Surrogate-model predictions

formula & space group & system & theory & result \\
\hline
3C-SiC & F-43m & phosphorus substituting for carbon paired with tungsten substituting for silicon (P_C–W_Si) & surrogate HSE & binding energy (positive if they attract) (P_C(+1) + W_Si(0) + e⁻ → P_C–W_Si(0)) 0.54 eV \\
monoclinic HfO2 & P21/c & Li on Hf's site next to interstitial F & ML-estimated HSE & binding energy (positive if they attract) (Fermi level at mid-gap) -0.07 eV \\